Machine-learning estimates, not calculations

| formula | theory | remark | work per unit area to separate the interface into two free surfaces [J m⁻²] |
|---|---|---|---|
| R-3m Bi(0001) on Pnma Ru2Si(001) | ML-predicted r2SCAN+rVV10 | - | 1.78 |
| Fm-3m Co2FeAl(110) on Pm-3m SrHg(110) | ML-predicted r2SCAN+rVV10 | - | 2.17 |
| WSi2(101) deposited on Ag(111) | ML-predicted r2SCAN+rVV10 | - | 2.28 |
| Ti3Al(10-10) deposited on PtF4(010) | ML-predicted r2SCAN+rVV10 | this method failed a lab check: work of separation | 7.08 |
| HfN(100) deposited on TiO2(100) (P4_2/mnm) | ML-predicted r2SCAN+rVV10 | this method failed a lab check: work of separation | 1.95 |
| TiAl(101) deposited on LaBO3(100) | ML-predicted r2SCAN+rVV10 | this method failed a lab check: work of separation | 1.52 |
| MgAu(110) deposited on LaTaO4(100) | ML-predicted r2SCAN+rVV10 | this method failed a lab check: work of separation | 1.09 |
| Ir3Si(001) deposited on ZnSe(110) | ML-predicted r2SCAN+rVV10 | this method failed a lab check: work of separation | 1.85 |